Properties predicted by machine learning for possibly hypothetical materials (not simulated directly)

monoclinic Al4CaRh (No. 15) by ML-DFT (r2SCAN) -> Debye temperature 446 K